Machine-learning estimates, not calculations

Crystal  Functional  Work of separation [J/m²]
P4/nmm HfSiS(001) on Fm-3m ZrN(100)  ML-r2SCAN+rVV10  1.34